| Formula | Symmetry | Case | Functional | Remark | Transition level above valence band (0/-1) [eV] |
|---|---|---|---|---|---|
| Sr₂Bi₂O₅ | P2₁/m | point defect Zr_Sr | ML-DD-RSH-CAM | further charges may be stable | 4.12 |
| HfMnO₄ | I4₁/amd | point defect Al_Hf | ML-PBE0 | further charges may be stable | 0.77 |
| PdMoO₄ | C2/c | point defect V_O | ML-DD-RSH-CAM | further charges may be stable | 3.21 |
| Y₂NF₃ | P4̄m2 | point defect Mg_Y | ML-r2SCAN with HSE06 band edges | further charges may be stable | 1.10 |
| Zn₂GaO₂N | Cmc2₁ | point defect Mg_Ga | ML-r2SCAN with HSE06 band edges | further charges may be stable | 1.12 |
| CaSi₂O₅ | Pbam | point defect N_O | ML-hybrid DFT (HSE06) | further charges may be stable | 2.58 |
| low-pressure Mg₃BN₃ | - | point defect Be_B | ML-r2SCAN with HSE06 band edges | further charges may be stable | 0.75 |
| KCuInCl₅ | C2/c | point defect V_In | ML-r2SCAN+rVV10 with HSE06 band edges | further charges may be stable | 0.71 |
| MgScReN₄ | R3 | point defect Li_Mg | ML-hybrid DFT (HSE06) | further charges may be stable | 0.57 |
| Cu1 O1 Se1 Y1 | P4/nmm | manganese-for-yttrium substitution | ML-hybrid DFT (HSE06) | further charges may be stable | 0.12 |
| Ag₂CdSiTeSe₃ | Cm | point defect N_Te | ML-hybrid DFT (HSE06) | further charges may be stable | 0.03 |
| Ag₃ScO₃ | R3̄c | point defect Sc_O | ML-DD-RSH-CAM | further charges may be stable | 2.32 |
| HfMoO₅ | P4/n | point defect N_O | ML-hybrid DFT (HSE06) | further charges may be stable | 1.88 |
| Ba₂YSbO₆ | Fm3̄m | point defect Mg_Y | ML-r2SCAN with HSE06 band edges | further charges may be stable | 0.80 |
| YF₃ | P6₃/m | point defect Hᵢ | ML-r2SCAN with HSE06 band edges | further charges may be stable | 7.15 |
| RuGe | P213 | In on Ge's site | ML-r2SCAN with HSE06 band edges | further charges may be stable | 0.00 |
| SrLaAgSe2S | Cmcm | Te on La's site | ML-r2SCAN+rVV10 with HSE06 band edges | further charges may be stable | 1.36 |
| LaZnPO | P4/nmm | Li on Zn's site | ML-DD-RSH-CAM | further charges may be stable | 0.00 |
| Li2Pt(IO3)6 | P3 | N on O's site | ML-hybrid DFT (HSE06) | further charges may be stable | 2.24 |
| GaAlO₃ | C2/m | point defect N_O | ML-hybrid DFT (HSE06) | further charges may be stable | 3.03 |
| Ba₆TiO₈ | Fm3̄m | point defect Oᵢ | ML-r2SCAN with HSE06 band edges | further charges may be stable | 1.67 |
| AgGaZnSnSe4 | I-4 | Ga vacancy | ML-hybrid DFT (HSE06) | further charges may be stable | 0.12 |
| AlVSiBO6 | P21/c | Nb on Si's site | ML-r2SCAN with HSE06 band edges | further charges may be stable | 3.41 |
| MgTiTeO₆ | P312 | point defect N_O | ML-r2SCAN with HSE06 band edges | further charges may be stable | 2.45 |
| NbSeCl₃ | P2/c | point defect O_Cl | ML-hybrid DFT (HSE06) | further charges may be stable | 1.09 |
| CaCd₂Se₂S | Cmc2₁ | point defect Se_S | ML-hybrid DFT (HSE06) | further charges may be stable | 2.93 |
| BeZn₂Se₃ | Cc | point defect Zn_Se | ML-DD-RSH-CAM | further charges may be stable | 2.76 |
| Ba2LaGaSe5 | P-1 | Ga vacancy | ML-r2SCAN+rVV10 with HSE06 band edges | further charges may be stable | 0.88 |
| AgVO3·H2O | Pnma | Dy on Ag's site | ML-r2SCAN+rVV10 with HSE06 band edges | further charges may be stable; 4f levels left out | 2.89 |
| RbTmO2 | R-3m | N on O's site | ML-hybrid DFT (HSE06) | further charges may be stable; 4f levels left out | 2.43 |
| Ca₂Al₂O₅ | Ima2 | point defect N_O | ML-hybrid DFT (HSE06) | further charges may be stable | 1.87 |
| Al₂Te₄O₁₁ | P2₁/c | point defect Mg_Al | ML-r2SCAN with HSE06 band edges | further charges may be stable | 0.77 |